All values below are estimates from a machine-learned model of what the named method would give, not calculations or measurements. Some random noise has been added.

The ML-DFT-HSE06 functional places the E_b (neutral pair from neutral constituents, positive means attraction) for Cu on Si's site next to Sc on Si's site in zinc-blende SiGe (F-43m, an ordered alloy) at 0.37 eV.
What does ML-DFT-HSE06 give for the cluster binding energy (isolated neutral vacancy and dopants minus the neutral cluster) of a dopant-vacancy complex of composition B2AsV in diamond-cubic Ge (Fd-3m)? 1.7 eV.
Note that the ML-DFT-HSE06 binding energy (positive if they attract) (between neutral defects) for B on Si's site next to N on Si's site in zinc-blende SiGe (F-43m, an ordered alloy) is about 1.3 eV.
Method: ML-DFT-HSE06; property: binding energy (positive if they attract) (between neutral defects); structure: B on Ge's site next to interstitial Zn in diamond-cubic Ge (Fd-3m); value: 1.2 eV.
Within the ML-DFT-HSE06 approximation, the binding energy (positive if they attract) (between neutral defects) for the Al-W pair (Al_{i}–W_{i}) in diamond cubic silicon takes the value 0.8 eV.
The ML-DFT-HSE06 value of the neutral-interstitial binding energy for the C interstitial bound to a single Ga4V defect in Ge is 5.4 eV.
The table lists the ML-DFT-HSE06 E_bind (neutral pair from neutral constituents, positive if bound) for the lithium–palladium complex (Li_i–Pd_i) in diamond cubic Si (Fd-3m) as 0.9 eV.
If you need the interstitial-to-cluster binding energy for a single Ti interstitial added to the dopant-decorated vacancy Sb2V in diamond cubic Si (remark: all defects neutral), ML-DFT-HSE06 gives 1.8 eV.
In the ML-DFT-HSE06 description of the vacancy-centred C3BeV cluster in elemental silicon, the total neutral-cluster binding energy is 2.9 eV.
Note that the ML-DFT-HSE06 cumulative binding energy for a vacancy decorated with three Si and one N on adjacent substitutional sites in Ge (remark: all defects neutral) is 1.2 eV.
Here the binding energy for neutral pair from neutral constituents (energy released on pairing) for a pair made of a substitutional hafnium dopant and a substitutional silicon dopant (Hf_Ge–Si_Ge) in diamond-cubic Ge (Fd-3m) is given by ML-DFT-HSE06 as 0.42 eV.
